Estimates, from a fitted model

ML-estimated volume per atom [Å³]
I4mm OsThGe3, 19.22
Sm0.4Pu0.6Os2, 18.03
C2/m Zn2KU2C4Cl2O24, 15.43
Cr2UAs2, 17.51
UK4C8S6O10, 19.71
ThRbN5O17, 14.16
PbPt2Th, 21.6
Na3PuS4, 23.0
UEr2O4F4, 13.57
W0.1U0.9SeO, 17.82
U7Na2O22, 14.77
U3K3Ge2O13, 15.94
UAgAl, 20.7
UFeSr2O6, 13.70
Ni13Pu, 12.00
URb2Sb4Br4, 35.6